Estimates from a network trained on simulations for materials that may not exist (not simulated directly).

ML-HSE06 + spin-orbit coupling run on In0.75Ga0.25As/In0.75Al0.25P on InP(001) (remark: this method failed a lab check) finished: valence-band edge of the first layer above that of the second layer = 0.55 eV
ML-HSE run on TiTeF8 (I222) finished: predicted energy gap = 5.46 eV